Every entry in this file is a machine-learned estimate of what the listed functional would return, not a calculated or measured result. Some random noise has been added.

Property: neutral complex binding energy; system: Ru at an interstitial site next to Mo substituting for B in BN (P63/mmc); surrogate HSE06 value: 1.6 eV.
In surrogate HSE06, the neutral binding energy (referenced to the two isolated neutral defects, positive if pairing is favoured) associated with a single Pt atom replacing Si paired with Co at an interstitial site at nearest-neighbour distance in ZrSiO4 is 5.60 eV.
What does surrogate r2SCAN give for the segregation energy per dopant atom of an interstitial Na atom at the interface of Si(001) with an overlayer of Cr (remark: an idealized interface)? -1.64 eV.
When a single Mn interstitial at the plane of contact between Hf5Ge3 and Si(111) (remark: an idealized interface) is treated with surrogate r2SCAN, the dopant segregation energy is -3.8 eV.
Going by surrogate r2SCAN, the relaxed work of separation (impurity left on the energetically preferred surface) for a film of Sc(0001) on MgAl2O4(001) (spinel structure) with 1.3e15 atoms/cm² of B at the interface (remark: not checked against measurements) should be 0.3 J/m2.
For reference, the surrogate r2SCAN relaxed separation work for CoAl(110) bonded to Ta-ended tungsten carbide-type TaN(10-11) with O at a coverage of 0.56 ML in between (remark: not checked against measurements) is 0.9 J/m2.
Here the minimum segregation energy (interface minus semiconductor interior, at the most favourable site) for a substitutional Zn atom at an interface site in the ErAu/Si(111) stack (remark: an idealized interface) is given by surrogate r2SCAN as -1.68 eV.
